Surrogate-model predictions

## GaP, vacancy-assisted diffusion of substitutional Mn on Ga sites, +1 charge state
estimated DFT-HSE06 results
migration barrier: 2.33 eV

## WC-type TaN [P-6m2], vacancy-assisted diffusion of substitutional Sn on Ta sites
estimated DFT-r2SCAN results
migration barrier: 3.54 eV

## 4H-SiC [P63mc], vacancy-assisted diffusion of substitutional Sn on C sites, neutral
ML-predicted DFT-r2SCAN results
migration barrier: 5.83 eV

## anatase TiO2 [I41/amd], vacancy-assisted diffusion of substitutional As on O sites, -1 charge state
estimated DFT-r2SCAN results
migration barrier: 2.77 eV

## HfZrO4 [Pc], As migration by the interstitial mechanism, ordered ferroelectric, charge +3
surrogate DFT-r2SCAN results
migration barrier: 1.84 eV

## Si, interstitial Cu (Cu_{i}) diffusion, -1 charge state
ML-predicted DFT-r2SCAN results
migration barrier: 0.46 eV

## InP, interstitial Al (Al_{i}) diffusion, +1 charge state
ML-DFT-r2SCAN results
migration barrier: 1.27 eV

## monoclinic HfO2 [P21/c], vacancy-assisted diffusion of substitutional Si on O sites, neutral
surrogate DFT-r2SCAN results
migration barrier: 2.86 eV

## ZnO, interstitial Br (Br_{i}) diffusion, +3 charge state
ML-predicted DFT-r2SCAN results
migration barrier: 0.94 eV

## GeO2 [P42/mnm], Fe migration by the interstitial mechanism, rutile, charge 0
surrogate DFT-r2SCAN results
migration barrier: 0.45 eV

## CdTe, interstitial Ru (Ru_{i}) diffusion, +2 charge state
estimated DFT-r2SCAN results
migration barrier: 0.96 eV

## orthorhombic Si2N2O [Cmc21], interstitial Ga (Ga_{i}) diffusion, +3 charge state
ML-DFT-HSE06 results
migration barrier: 0.77 eV

## SnO [P4/nmm], Mn migration by the interstitial mechanism, tetragonal, charge +3
estimated DFT-r2SCAN results
migration barrier: 0.77 eV

## bixbyite In2O3 [Ia-3], interstitial Br (Br_{i}) diffusion, +3 charge state
ML-predicted DFT-r2SCAN results
migration barrier: 1.41 eV

## BeO [P63mc], Y migration by the vacancy mechanism, wurtzite, on Be's site, paired with a vacancy of Be, charge -1
surrogate DFT-r2SCAN results
migration barrier: 2.47 eV

## ZnSe, interstitial Ta (Ta_{i}) diffusion, +2 charge state
estimated DFT-HSE06 results
migration barrier: 1.43 eV

## Pt, vacancy-assisted diffusion of substitutional Br on Pt sites
ML-DFT-r2SCAN results
migration barrier: 0.89 eV

## monoclinic ZrO2 [P21/c], interstitial Al (Al_{i}) diffusion, +1 charge state
ML-estimated DFT-r2SCAN results
migration barrier: 2.56 eV

## Mo [Im-3m], S migration by the vacancy mechanism, bcc, on Mo's site, paired with a vacancy of Mo
ML-estimated DFT-r2SCAN results
migration barrier: 1.41 eV

## rhombohedral YOF [R-3m], interstitial S (S_{i}) diffusion, -2 charge state
ML-estimated DFT-r2SCAN results
migration barrier: 1.6 eV

## diamond-cubic C [Fd-3m], vacancy-assisted diffusion of substitutional Sc on C sites, +1 charge state
surrogate DFT-HSE06 results
migration barrier: 9.46 eV

## ZnTe, interstitial Mn (Mn_{i}) diffusion, neutral
ML-estimated DFT-HSE06 results
migration barrier: 0.49 eV

## TaC [Fm-3m], Au migration by the vacancy mechanism, rock-salt, on Ta's site, paired with a vacancy of Ta
estimated DFT-r2SCAN results
migration barrier: 4.81 eV

## YF3 [Pnma], As migration by the interstitial mechanism, orthorhombic, charge -1
surrogate DFT-HSE06 results
migration barrier: 0.59 eV